crystal	symmetry	functional	remark	result
interface between TiAl(101) and W2C(101)	-	ML-r²SCAN+rVV10	this method failed a lab check	interface separation energy 4.25 J m-2
C12H15NO(100) slab	P21	an ML model of the study of adsorption in HSE06+D4 (starting from r²SCAN's structures)	-	HSE06-D4 adsorption energy of CO -0.21 eV